Estimated by a model fitted to DFT

| crystal | space group | case | functional | result |
|---|---|---|---|---|
| beta-Ga2O3 | C2/m | molybdenum in place of one gallium atom paired with a vacancy on the oxygen site | surrogate HSE06 | binding energy when E_F lies at mid-gap -0.64 eV |
| 4H-SiC | P63mc | complex of chlorine replacing a carbon atom and a platinum atom occupying a silicon site | ML-HSE06 | binding energy (positive if they attract) (Fermi level at the valence band's top) 0.72 eV |
| zinc-blende CdTe | - | interstitial Na atom paired with interstitial K at nearest-neighbour distance | estimated HSE06 | association energy for K_i(+1) + Na_i(+1) → K_i–Na_i(+2) -0.28 eV |
| rhombohedral LaAlO3 | - | complex of Hf substituting for Al and In in place of one Al atom | ML-predicted HSE06 | binding energy (positive if they attract) (Fermi level at the conduction band's bottom) 0.06 eV |
| bulk 2H-MoS2 | - | complex of Nb on the Mo site and a V_S vacancy | estimated HSE06 | binding energy at E_F = the conduction band's bottom -0.53 eV |
| zinc-blende GaP | F-43m | nearest-neighbour configuration of one S atom in place of a host P atom and the Li interstitial | surrogate HSE06 | binding energy for all-neutral constituents -0.09 eV |
| 2H-WSe2 | - | Ag_W-F_Se complex | ML-predicted HSE06 | charge-conserving binding energy for Ag_W(-1) + F_Se(+1) → Ag_W–F_Se(0) 1.69 eV |
| litharge-type SnO | - | nearest-neighbour pair of the C-on-O substitution and the Ba-on-Sn substitution | ML-HSE06 | energy lowering upon pairing, Ba_Sn(0) + C_O(0) + h⁺ → Ba_Sn–C_O(+1) 0.3 eV |
| diamond cubic Si | Fd-3m | Ga on Si's site next to interstitial K | estimated HSE06 | binding energy (positive if they attract) (Fermi level at the valence band's top) 0.6 eV |
| wurtzite AlN | - | nearest-neighbor pair of a manganese atom occupying an aluminum site and a carbon atom occupying a nitrogen site | ML-estimated HSE06 | pair binding energy at total charge -1 0.71 eV |
| tetragonal SrTiO3 | - | nearest-neighbor pair of a F interstitial and Li replacing a Sr atom | ML-HSE06 | binding energy (positive if they attract) (Fermi level at the conduction band's bottom) 0.18 eV |
| monoclinic ZrO2 | - | complex of Y substituting for Zr and a Cu interstitial | ML-HSE06 | binding energy of the neutral pair 4.57 eV |
| fluorite CeO2 | - | vacant O site and an empty O lattice site on neighbouring sites | ML-predicted HSE06 | binding energy (positive if they attract) (v_O(+1) + v_O(+2) → v_O–v_O(+3)) -0.15 eV |
| β-Si3N4 | - | nearest-neighbor pair of an Y atom occupying a Si site and La on the Si site | estimated HSE06 | energy lowering upon pairing, La_Si(0) + Y_Si(0) → La_Si–Y_Si(0) 0.81 eV |
| sapphire (Al2O3) | - | gallium in place of one aluminum atom next to substitutional nitrogen on the oxygen sublattice | surrogate HSE06 | binding energy associated with Ga_Al(0) + N_O(+4) → Ga_Al–N_O(+4) 0.16 eV |
| m-HfO2 | - | Al replacing a Hf atom next to Lu at a Hf site | ML-HSE06 | binding energy (positive if they attract) (Al_Hf(0) + Lu_Hf(0) → Al_Hf–Lu_Hf(0)) 1.52 eV |
| zinc-blende SiGe | - | B_Si-P_Ge pair, an ordered alloy | estimated HSE06 | complex binding energy, B_Si(-1) + P_Ge(+1) → B_Si–P_Ge(0) 0.3 eV |
| orthorhombic Si2N2O | - | first-neighbour pair formed by the I_O substitutional defect and the Se-on-O substitution | estimated HSE06 | binding energy (positive if they attract) (Fermi level at mid-gap) 0.15 eV |
| wurtzite GaN | - | first-neighbour pair formed by the Mn_i defect and Y substituting for Ga | ML-predicted HSE06 | equilibrium binding energy at mid-gap 0.23 eV |
| zinc-blende AlAs | - | substitutional cadmium on the aluminum sublattice beside a C_Al substitution | ML-estimated HSE06 | pair binding energy for a Fermi level at the conduction band's bottom 0.01 eV |
| bixbyite In2O3 | Ia-3 | one N atom in place of a host O atom next to Be on the In sublattice | ML-predicted HSE06 | binding energy of the +2 complex 2.83 eV |
| rutile SnO2 | - | Mo on Sn's site next to interstitial H | ML-predicted HSE06 | fixed-charge binding energy (q = +2) -0.31 eV |
| InGaZnO4 | P2/m | nearest-neighbor pair of a Zr atom occupying an In site and substitutional Mn on the Zn sublattice, an ordered alloy | ML-predicted HSE06 | binding energy when E_F lies at mid-gap 0.06 eV |
| α-quartz GeO2 | P3121 | Ga_Ge-Mg_Ge complex | ML-estimated HSE06 | binding energy (positive if they attract) (Ga_Ge(0) + Mg_Ge(+1) → Ga_Ge–Mg_Ge(+1)) 1.73 eV |